Properties predicted by machine learning for materials that may not exist:

Task: estimate the ML-r2SCAN result for Ge2Te3O8 (C2/c, no. 15) (at T = 300 K).
Answer: κL 1.79 W m⁻¹ K⁻¹

Task: estimate the ML-r2SCAN result for ordered Hg0.5Cd0.5S (Pna2_1, no. 33) (at T = 300 K).
Answer: κL 0.60 W m⁻¹ K⁻¹

Task: estimate the ML-r²SCAN+rVV10 result for YInS3 (P21/m) (at 300 K).
Answer: κL 1.92 W m⁻¹ K⁻¹

Task: estimate the ML-r²SCAN+rVV10 result for InGa2SbAs4 (C2, no. 5) (at T = 300 K).
Answer: κL 7.8 W m⁻¹ K⁻¹